Output of a DFT surrogate for known or invented materials (not calculations)

| formula | theory | remark | static relative permittivity |
|---|---|---|---|
| Ta₀.₅₇Hf₀.₂₇Nb₀.₁₆O₂.₃₆₅ glass | ML-DFT-r2SCAN | a learned potential made the glass | 19 |
| Si₀.₄₇Ti₀.₂₁Hf₀.₁₇B₀.₁₅O₁.₉₂₅ glass | ML-DFT-r2SCAN | a learned potential made the glass | 8 |